Estimated by a model fitted to DFT

Formula	Symmetry	System	Functional	Remark	Result
monoclinic ZrO2	#14	Cl-In pair (Cl_O–In_Zr)	surrogate HSE06	shallow levels aren't counted	transition level above valence band (-1/-2) 4.99 eV
monoclinic HfO2	-	Be-Li pair (Be_Hf–Li_i)	ML-estimated HSE06	-	binding energy (positive if they attract) (Be_Hf(0) + Li_i(+1) → Be_Hf–Li_i(+1)) 1.31 eV
4H-SiC	-	In-vacancy pair (In_C–Vac_Si)	surrogate HSE06	-	binding energy (positive if they attract) (In_C(0) + v_Si(-1) → In_C–v_Si(-1)) 4.64 eV
hexagonal La2O3	#164	K-Ni pair (K_i–Ni_i)	estimated HSE06	-	binding energy (positive if they attract) (K_i(+1) + Ni_i(+1) → K_i–Ni_i(+2)) -0.04 eV
zinc-blende InP	F-43m	Zr on In's site next to interstitial Ni	ML-predicted HSE06	-	binding energy (positive if they attract) (Zr_In(+1) + Ni_i(0) → Zr_In–Ni_i(+1)) 0.09 eV
rocksalt MgO	-	As-K pair (As_Mg–K_Mg)	surrogate HSE06	-	binding energy (positive if they attract) (between neutral defects) 4.95 eV
zircon (ZrSiO4)	-	Mg-W pair (Mg_Si–W_Zr)	surrogate HSE06	shallow levels aren't counted	transition level below conduction band (0/-1) 2.62 eV
bixbyite Y2O3	#206	interstitial Ba diffusion, q=+2	ML-predicted r2SCAN	-	migration barrier 1.81 eV
wurtzite BeO	#186	Zn-Cu pair (Zn_Be–Cu_i)	surrogate HSE06	shallow levels aren't counted	transition level below conduction band (+3/+2) 9.54 eV
beta-Ga2O3	C2/m	Te on O's site next to interstitial Cr	surrogate HSE06	shallow levels aren't counted	transition level above valence band (+6/+5) 0.26 eV
wurtzite GaN	P63mc	La on Ga's site next to La on Ga's site	estimated HSE06	-	binding energy (positive if they attract) (La_Ga(0) + La_Ga(+1) → La_Ga–La_Ga(+1)) 0.09 eV
ZnSe	F-43m	Co migration by the interstitial mechanism, zinc-blende, charge -1	ML-predicted r2SCAN	-	migration barrier 0.61 eV